Learned estimates of DFT results for real and hypothetical materials (not first-principles results).

[ML-r2SCAN with hybrid band edges] amorphous Ge0.5Ti0.5O1.22N0.52 on 4H-SiC (remark: a learned potential made the glass; this method failed a lab check): conduction band offset (CBO, Ge0.5Ti0.5O1.22N0.52 minus 4H-SiC) = -0.2 eV
[ML-r2SCAN with hybrid band edges] amorphous Hf0.6Ta0.4O2.2 on monolayer MoSe2 (remark: a learned potential made the glass; this method failed a lab check): conduction band offset (CBO, Hf0.6Ta0.4O2.2 minus MoSe2) = 1.3 eV
[ML-r2SCAN with hybrid band edges] In0.7Hf0.3O1.65 on a GaN substrate (remark: a learned potential made the glass; this method failed a lab check): conduction band offset (CBO, In0.7Hf0.3O1.65 minus GaN) = -0.8 eV
[ML-r2SCAN with hybrid band edges] Nd0.8Ca0.2O1.4 on an InGaP2 substrate (remark: a learned potential made the glass; this method failed a lab check; 4f levels left out): conduction band offset (CBO, Nd0.8Ca0.2O1.4 minus InGaP2) = 1.5 eV
[ML-r2SCAN with hybrid band edges] InTmO3 on a GaN substrate (remark: a learned potential made the glass; this method failed a lab check; 4f levels left out): conduction band offset (CBO, InTmO3 minus GaN) = -0.6 eV
[ML-r2SCAN with hybrid band edges] Mg0.5La0.5O1.07N0.12 on a GaN substrate (remark: a learned potential made the glass; this method failed a lab check): conduction band offset (CBO, Mg0.5La0.5O1.07N0.12 minus GaN) = 1.1 eV
[ML-r2SCAN with hybrid band edges] Ga2O3 on a SiGe3 substrate (remark: a learned potential made the glass; this method failed a lab check): conduction band offset (CBO, Ga2O3 minus SiGe3) = -0.1 eV
[ML-r2SCAN with hybrid band edges] amorphous Ti0.9Ta0.1O1.76N0.2 on Si (remark: a learned potential made the glass; this method failed a lab check): conduction band offset (CBO, Ti0.9Ta0.1O1.76N0.2 minus Si) = 0.0 eV
[ML-r2SCAN with hybrid band edges] Dy0.6Y0.4O1.5 on a GaAs substrate (remark: a learned potential made the glass; this method failed a lab check; 4f levels left out): conduction band offset (CBO, Dy0.6Y0.4O1.5 minus GaAs) = 1.7 eV
[ML-r2SCAN with hybrid band edges] Y0.9Ti0.1O1.55 on a monolayer MoTe2 substrate (remark: a learned potential made the glass; this method failed a lab check): conduction band offset (CBO, Y0.9Ti0.1O1.55 minus MoTe2) = 2.8 eV
[ML-r2SCAN with hybrid band edges] Tb0.5As0.5O1.22N0.52 on a monolayer WS2 substrate (remark: a learned potential made the glass; this method failed a lab check; 4f levels left out): conduction band offset (CBO, Tb0.5As0.5O1.22N0.52 minus WS2) = 1.7 eV
[ML-r2SCAN with hybrid band edges] Ti0.9Ge0.1O2 on a SiGe3 substrate (remark: a learned potential made the glass; this method failed a lab check): conduction band offset (CBO, Ti0.9Ge0.1O2 minus SiGe3) = 0.8 eV
[ML-r2SCAN with hybrid band edges] La0.8Nd0.2O1.5 on a 4H-SiC substrate (remark: a learned potential made the glass; this method failed a lab check; 4f levels left out): conduction band offset (CBO, La0.8Nd0.2O1.5 minus 4H-SiC) = 0.0 eV
[ML-r2SCAN with hybrid band edges] amorphous Nb0.6Er0.4O2.1 on 4H-SiC (remark: a learned potential made the glass; this method failed a lab check; 4f levels left out): conduction band offset (CBO, Nb0.6Er0.4O2.1 minus 4H-SiC) = -0.3 eV
[ML-r2SCAN with hybrid band edges] Hf0.8Ca0.2O1.8 on an InAlAs2 substrate (remark: a learned potential made the glass; this method failed a lab check): conduction band offset (CBO, Hf0.8Ca0.2O1.8 minus InAlAs2) = 2.0 eV
[ML-r2SCAN with hybrid band edges] Sm0.9Be0.1O1.45 on a GaN substrate (remark: a learned potential made the glass; this method failed a lab check; 4f levels left out): conduction band offset (CBO, Sm0.9Be0.1O1.45 minus GaN) = 1.3 eV
[ML-r2SCAN with hybrid band edges] amorphous GaLuO3 on SiGe3 (remark: a learned potential made the glass; this method failed a lab check): conduction band offset (CBO, GaLuO3 minus SiGe3) = 1.4 eV
[ML-r2SCAN with hybrid band edges] La0.6Si0.4Te1.46N0.16 on a GaN substrate (remark: a learned potential made the glass; this method failed a lab check): conduction band offset (CBO, La0.6Si0.4Te1.46N0.16 minus GaN) = 1.1 eV
[ML-r2SCAN with hybrid band edges] Ti0.5Ge0.5O1.22N0.52 on a 4H-SiC substrate (remark: a learned potential made the glass; this method failed a lab check): conduction band offset (CBO, Ti0.5Ge0.5O1.22N0.52 minus 4H-SiC) = -0.2 eV
[ML-r2SCAN with hybrid band edges] Y0.9Ge0.1O1.55 on an InGaP2 substrate (remark: a learned potential made the glass; this method failed a lab check): conduction band offset (CBO, Y0.9Ge0.1O1.55 minus InGaP2) = 1.7 eV
[ML-r2SCAN with hybrid band edges] Ho2O3 on a monolayer WS2 substrate (remark: a learned potential made the glass; this method failed a lab check; 4f levels left out): conduction band offset (CBO, Ho2O3 minus WS2) = 2.9 eV
[ML-r2SCAN with hybrid band edges] Sc0.8Si0.2N1.07 on a monolayer WS2 substrate (remark: a learned potential made the glass; this method failed a lab check): conduction band offset (CBO, Sc0.8Si0.2N1.07 minus WS2) = 1.2 eV
[ML-r2SCAN with hybrid band edges] amorphous Si0.7Be0.3O1.7 on 4H-SiC (remark: a learned potential made the glass; this method failed a lab check): conduction band offset (CBO, Si0.7Be0.3O1.7 minus 4H-SiC) = 2.8 eV
[ML-r2SCAN with hybrid band edges] amorphous Y0.8Mg0.2O1.4 on 3C-SiC (remark: a learned potential made the glass; this method failed a lab check): conduction band offset (CBO, Y0.8Mg0.2O1.4 minus 3C-SiC) = 2.7 eV